amorphous As35Fe45S20 by ML-r2SCAN+rVV10 (remark: a learned potential made the glass) -> formation energy relative to the pure elements -0.1 eV/atom
melt-quenched amorphous aluminum-cobalt-phosphorus (87 at.% Al, 7 at.% Co and 6 at.% P) by ML-r2SCAN meta-GGA (remark: a learned potential made the glass) -> formation energy relative to the pure elements 0.0 eV/atom
amorphous Sb44Te27Se29 by ML-r2SCAN+rVV10 (remark: a learned potential made the glass) -> formation energy relative to the pure elements -0.1 eV/atom
glassy tellurium-oxygen-hydrogen (62 at.% Te, 8 at.% O and 30 at.% H, 1.941 g/cm3) by ML-r2SCAN+rVV10 (remark: a learned potential made the glass) -> formation energy relative to the pure elements -0.1 eV/atom
melt-quenched amorphous cobalt-tantalum-aluminum (35 at.% Co, 34 at.% Ta and 31 at.% Al) by ML-r2SCAN meta-GGA (remark: a learned potential made the glass) -> formation energy relative to the pure elements -0.1 eV/atom
glassy gallium-lead-sulfur (45 at.% Ga, 22 at.% Pb and 33 at.% S) by ML-r2SCAN+rVV10 (remark: a learned potential made the glass) -> formation energy relative to the pure elements -0.4 eV/atom
amorphous Al52B30Si12Sc6 oxide by ML-r2SCAN+rVV10 (remark: a learned potential made the glass) -> formation energy relative to the pure elements -3.0 eV/atom
glassy Mg38Zn12O50 by ML-r2SCAN+rVV10 (remark: a learned potential made the glass) -> formation energy relative to the pure elements -2.5 eV/atom